At the ML-r2SCAN shifted to the HSE06 gap + SOC level, Si$_2$In$_3$PaTe$_6$ in C2/m shows a predicted energy difference ΔE (absorption onset minus band gap) of 0.318 eV.
At the ML-r2SCAN shifted to the HSE06 gap level, ZnDy$_3$La$_3$Ge$_2$S$_{14}$ in P3 (remark: 4f levels left out) shows a predicted energy difference ΔE (absorption onset minus band gap) of 0.319 eV.